Learned estimates of DFT results for possibly hypothetical materials (not first-principles results):

Calculations on monoclinic AuIr(SO4)2 in No. 12 with ML-r2SCAN yield a hole effective mass mh* of 3.05 m₀.

With ML-r2SCAN, we obtain for monoclinic RaCrO4 in No. 14 a static dielectric constant ε0 of 9.5.

Calculations on Ba10Bi3Ca3 in P42/mmc with ML-r2SCAN+rVV10 yield a modulus of rigidity (G) of 10.0 GPa.

Calculations on tetragonal La4Ga2N in No. 139 with ML-r2SCAN yield a modulus of rigidity (G) of 23.6 GPa.

With ML-r2SCAN, we obtain for the (20-21) surface of FeNi6Pt in P-6m2 a surface energy of 2.21 J/m².

With ML-r2SCAN, we obtain for a-Si–Ta–O (27.6 at.% Si, 4.9 at.% Ta and 67.5 at.% O) (remark: a learned potential made the glass) an estimated Eg (with band tails) of 4.47 eV.

Calculations on monoclinic Zr2SnO6 in No. 12 with ML-PBE0 yield an estimated band gap of 5.27 eV.

Calculations on a rhombohedral PtTe (0001)/rhombohedral NaHF2 (01-12) Schottky contact with ML-r2SCAN+rVV10 with HSE06 band edges (remark: this method failed a lab check) yield a Schottky barrier to the conduction band of 4.33 eV.

Calculations on amorphous Al81Zr19 oxide with ML-r2SCAN+rVV10 (remark: a learned potential made the glass) yield a ΔE_form of -3.31 eV/atom.

With ML-r2SCAN+rVV10 with HSE06 band edges, we obtain for sodium at an interstitial site in orthorhombic Sr2MgBiSb in No. 36 (defect formation energy minimized over growth conditions) (remark: further charges may be stable) a formation energy (EF = Eg/2) of 0.29 eV.

Calculations on F on Te's site in MgBe7Te8 in P42/ncm with ML-HSE06 (remark: further charges may be stable) yield an E(0/+) - E_VBM of 1.74 eV.

Calculations on tetragonal V2Ni4AlGe3 in No. 115 with ML-r2SCAN yield a bulk modulus B0 of 158 GPa.

Calculations on a-Ta–Si–Hf–O (14.2 at.% Ta, 9.6 at.% Si, 7.1 at.% Hf and 69 at.% O) with ML-r2SCAN (remark: a learned potential made the glass) yield a dielectric constant κ (static) of 11.5.

Calculations on La3Mg2Zr in P4/mmm with ML-r2SCAN yield a modulus of rigidity (G) of 20.6 GPa.

Calculations on the (010) orthorhombic RbFeF4 surface in No. 63 with an ML model of the study of adsorption in HSE06 (starting from r2SCAN's structures) yield a CO adsorption energy (HSE06) of -0.06 eV.

With ML-r2SCAN, we obtain for the (100) cubic InP surface in No. 216 (from the bulk band edges) an IP of 4.95 eV.